Calculated results with some random noise added

Task: estimate the approximate HSE06 result for a vacancy–Si defect pair (V_As–Si_Al) in zinc blende aluminium arsenide [F-43m, no. 216] (remark: Si_Al–v_As can rearrange into a lower defect).
Answer: ε(0/2+) − Ev 0.75 eV

Task: estimate the approximate HSE06 result for a Mg–Al defect pair (Mg_Zr–Al_Zr) in monoclinic zirconium oxide (remark: the host may rearrange around Al_Zr–Mg_Zr(-1)).
Answer: pair binding energy for (Al_Zr-Mg_Zr)[-] formed from Al_Zr[-] + Mg_Zr[0] (positive means attraction) 0.97 eV

Q: What does approximate HSE06 give for Sb diffusing interstitially in zinc blende gallium(III) phosphide [F-43m, no. 216] (q=+1)?
A: The E_mig for 3D diffusion is 1.48 eV.

Q: What does approximate r2SCAN give for Mn diffusing interstitially in zinc blende ZnSe [F-43m, no. 216] (q=+2, unpaired electrons: 5)?
A: The E_mig for 3D diffusion is 0.31 eV.

Task: estimate the approximate r2SCAN result for Si migration by the interstitial mechanism in SnO [P4/nmm] (tetragonal, charge +2) (remark: r2SCAN's barrier changed by +0.76 eV from the smaller supercell to the larger, so it may not be converged in the cell's size; The r2SCAN search in 216 sites also met a path whose top is at only about 1.3 eV).
Answer: energy barrier for migration within the (0 0 1) plane 2.69 eV

Task: estimate the approximate HSE06 result for interstitial F next to interstitial H in bixbyite In2O3 [Ia-3].
Answer: ε(0/+) − Ev -0.45 eV

Q: What does approximate HSE06 give for Pt diffusing interstitially in bixbyite scandium(III) oxide [Ia-3, no. 206] (q=0)?
A: The E_mig for 3D diffusion is 0.68 eV.

Q: What does approximate HSE06 give for a H–C defect pair (H_i–C_B) in c-boron nitride?
A: The pair binding energy for (C_B-H_i)[+] formed from C_B[+] + H_i[0] (positive means attraction) is 2.1 eV.

Task: estimate the approximate r2SCAN result for Ga diffusing interstitially in fluorite-type calcium difluoride [Fm-3m, no. 225] (q=+1).
Answer: E_mig for 3D diffusion 1.05 eV

Q: What does approximate HSE06 give for an O–Y defect pair (O_i–Y_Al) in sapphire (aluminium oxide) (remark: Y_Al–O_i(-2) is lower with its parts further apart)?
A: The ε(2-/0) − Ev is 4.32 eV.

Task: estimate the approximate HSE06 result for a N–La defect pair (N_O–La_Hf) in monoclinic hafnium dioxide (remark: La_Hf–N_O(+2) has rearranged away from the named sites; the host may rearrange around La_Hf–N_O(+2); the host may rearrange around N_O(+3)).
Answer: pair binding energy for (La_Hf-N_O)[2+] formed from La_Hf[-] + N_O[3+] (positive means attraction) 1.51 eV

Task: estimate the approximate r2SCAN result for diffusion of the Mg_Ta-V_Ta complex in rock salt tantalum monocarbide [Fm-3m, no. 225] (remark: The lowest form has the vacancy as far from the guest as the definition allows, so they may repel, and be kept together only by the definition).
Answer: E_mig for 3D diffusion 5.73 eV

Q: What does approximate HSE06 give for a N–Ga defect pair (N_O–Ga_Hf) in ordered Hf0.5Zr0.5O2 [Pc, no. 7] (ordered alloy) (remark: Ga_Hf–N_O(-4) can rearrange into a lower defect; some electrons of Ga_Hf–N_O(-4) may be the host's own; the host may rearrange around Ga_Hf–N_O(-4))?
A: The Ec − ε(4-/2-) is -0.34 eV.

Q: What does approximate HSE06 give for a H–N defect pair (H_i–N_O) in rutile stannic oxide [P4_2/mnm, no. 136]?
A: The pair binding energy for (N_O-H_i)[0] formed from N_O[-] + H_i[+] (positive means attraction) is 2.28 eV.

Task: estimate the approximate HSE06 result for B on Si's site next to S on C's site in 4H-SiC [P63mc].
Answer: pair binding energy for (B_Si-S_C)[0] formed from B_Si[-] + S_C[+] (positive means attraction) 2.09 eV

Q: What does approximate HSE06 give for a Na–Ag defect pair (Na_Cd–Ag_Cd) in zinc blende cadmium(II) telluride?
A: The pair binding energy for neutral defects (positive means attraction) is 1.17 eV.

Q: What does approximate HSE06 give for the H interstitial in cuprite dicopper oxide (remark: the host may rearrange around H_i(-1))?
A: The acceptor ionization energy (-/0) is 1.72 eV.

Task: estimate the approximate HSE06 result for a Sn–O defect pair (Sn_C–O_C) in diamond (carbon).
Answer: pair binding energy for neutral defects (positive means attraction) 3.78 eV

Q: What does approximate HSE06 give for a Si–Mg defect pair (Si_In–Mg_In) in zinc blende indium(III) phosphide?
A: The pair binding energy for neutral defects (positive means attraction) is 2.1 eV.

Task: estimate the approximate HSE06 result for Be on Ga's site next to Ca on Ga's site in wurtzite GaN [P63mc].
Answer: pair binding energy for neutral defects (positive means attraction) 1.06 eV

Q: What does approximate HSE06 give for a vacancy–Ti defect pair (V_O–Ti_Hf) in hafnium orthosilicate [I4_1/amd, no. 141] (remark: some electrons of Ti_Hf–v_O(-3) may be the host's own)?
A: The ε(3-/2-) − Ev is 7.2 eV.

Q: What does approximate r2SCAN give for diffusion of the Re_Mo-V_Mo complex in bcc molybdenum [Im-3m, no. 229]?
A: The E_mig for 3D diffusion is 1.54 eV.

Task: estimate the approximate r2SCAN result for As diffusing interstitially in ordered crystalline indium gallium zinc oxide [P2/m, no. 10] (q=+3).
Answer: E_mig along [0 1 0] 1.65 eV

Q: What does approximate HSE06 give for a vacancy–Sc defect pair (V_Mg–Sc_Mg) in rock salt magnesia?
A: The pair binding energy for (Sc_Mg-V_Mg)[2+] formed from Sc_Mg[+] + V_Mg[+] (positive means attraction) is 0.29 eV.